## a-Ga–Ge–Te (3 at.% Ga, 49 at.% Ge and 48 at.% Te)
ML-HSE06 results
remark: a learned potential made the glass
predicted gap without tail states: 1.3 eV

## amorphous tin titanium oxide (Ti/(Sn+Ti) = 0.11)
ML-HSE06 results
remark: a learned potential made the glass
predicted gap with tail states: 3.5 eV

## amorphous Si16Ge7Se77
ML-HSE06 results
remark: a learned potential made the glass
predicted gap without tail states: 2.5 eV

## a-Si-Mg-O-N (cation ratio Si:Mg = 85:15, N/(N+O) = 0.14)
ML-HSE06 results
remark: a learned potential made the glass
predicted gap with tail states: 4.9 eV